According to ML-r2SCAN+rVV10, CoSi(100) [P2<sub>1</sub>3] grown on WB(001) [I4<sub>1</sub>/amd], lattice match 2 (remark: this method failed a lab check) has a work of separation per unit area of 4.09 J/m².
According to ML-r2SCAN+rVV10, NbRh<sub>3</sub>(111) [Pm-3m] grown on Ge<sub>2</sub>Sb<sub>2</sub>Te<sub>5</sub>(0001) [P-3m1] (remark: this method failed a lab check) has a work of separation per unit area of 1.94 J/m².
According to ML-r2SCAN+rVV10, YF<sub>3</sub>(010) [Pnma] grown on Cr<sub>2</sub>AlC(0001) [P6<sub>3</sub>/mmc] (remark: this method failed a lab check) has a work of separation per unit area of 1.16 J/m².
According to ML-r2SCAN+rVV10, CdP<sub>2</sub>(100) [Pna2<sub>1</sub>] grown on GeO<sub>2</sub>(100) [P4<sub>2</sub>/mnm] (remark: this method failed a lab check) has a work of separation per unit area of 0.52 J/m².
According to ML-r2SCAN+rVV10, Fm-3m Na2S(111) on R-3m BaGeF6(01-12) (remark: this method failed a lab check) has a work of separation per unit area of 0.34 J/m².
According to ML-r2SCAN+rVV10, NbP(001) [I4<sub>1</sub>md] grown on SrCaSn(101) [Pnma] (remark: this method failed a lab check) has a work of separation per unit area of 2.13 J/m².
At the ML-r2SCAN+rVV10 level, Sr<sub>3</sub>As<sub>4</sub>(110) [Fdd2] grown on ZnSnF<sub>6</sub>(01-12) [R-3] (remark: this method failed a lab check) shows a work of separation per unit area of 1.22 J/m².
At the ML-r2SCAN+rVV10 level, Ba<sub>3</sub>P<sub>4</sub>(110) [Fdd2] grown on La<sub>2</sub>Pd<sub>2</sub>O<sub>5</sub>(110) [P4<sub>2</sub>/m] (remark: this method failed a lab check) shows a work of separation per unit area of 1.30 J/m².
At the ML-r2SCAN+rVV10 level, TiN(100) [Fm-3m] grown on Sr<sub>2</sub>PdO<sub>3</sub>(001) [Immm] (remark: this method failed a lab check) shows a work of separation per unit area of 0.96 J/m².
According to ML-r2SCAN+rVV10, Pm-3n Nb3Pt(110) on Fm-3m NaCl(100), fit 2 (remark: this method failed a lab check) has a work of separation per unit area of 0.74 J/m².
According to ML-r2SCAN+rVV10, SrAl<sub>4</sub>O<sub>7</sub>(100) [C2/c] grown on Si<sub>3</sub>N<sub>4</sub>(0001) [P6<sub>3</sub>/m] (remark: this method failed a lab check) has a work of separation per unit area of 2.57 J/m².
According to ML-r2SCAN+rVV10, RbO(011) [Immm] grown on YPtSb(110) [F-43m], lattice match 2 (remark: this method failed a lab check) has a work of separation per unit area of 0.56 J/m².